Estimates for ideal, clean interfaces

With estimated r2SCAN+rVV10, we obtain for the Li2Se(110) (Fm-3m)/Y2Ti2O7(110) (Fd-3m) interface an ideal work of separation (W_sep) of 0.63 J m⁻².

Calculations on the AlB2(10-11) (P6/mmm)/Hf(0001) (P6_3/mmc) interface with estimated r2SCAN+rVV10 yield an ideal work of separation (W_sep) of 4.44 J m⁻².